Estimates for ideal, clean interfaces

Within estimated r2SCAN+rVV10, cubic Laves phase ScNi2(111)/cubic VN(100) is found to have a work of separation of 2.8 J/m².
Within estimated r2SCAN+rVV10, P63/mmc Re(10-11) on I41/amd BaCu2O2(100) (remark: this method failed a lab check: work of separation) is found to have a work of separation of 2.1 J/m².
cubic CoAl(110)/tetragonal LaCuOSe(102) was studied in estimated r2SCAN+rVV10 (remark: this method failed a lab check: work of separation), where its work of separation equals 1.3 J/m².
Within estimated r2SCAN+rVV10, R-3m PtCoO2(01-12) on Pm-3m SrTl(110) is found to have a work of separation of 2.1 J/m².
Within estimated r2SCAN+rVV10, hexagonal AuSn(0001)/tetragonal HfH2(101) is found to have a work of separation of 2.1 J/m².
Within estimated r2SCAN+rVV10, cubic ZnS(110)/orthorhombic Ca3GeO(121) is found to have a work of separation of 1.4 J/m².
cubic LaRh2(110)/L10 NbIr(110) was studied in estimated r2SCAN+rVV10, where its work of separation equals 4.2 J/m².
Within estimated r2SCAN+rVV10, Pnma Fe3C(110) on Pn-3m SiC2N4(111) (remark: this method failed a lab check: work of separation) is found to have a work of separation of 1.5 J/m².
Within estimated r2SCAN+rVV10, hexagonal LaGa2(0001)/B2 ErMg(110) is found to have a work of separation of 2.5 J/m².
Within estimated r2SCAN+rVV10, half-Heusler TaRuSb(110)/rock-salt MgO(100) is found to have a work of separation of 0.9 J/m².
monoclinic Ni3Sn4(001)/hexagonal NiSb(10-11) was studied in estimated r2SCAN+rVV10, where its work of separation equals 3 J/m².
P6/mmm TiB2(10-11) on Fd-3m YIr2(110) was studied in estimated r2SCAN+rVV10, where its work of separation equals 4.1 J/m².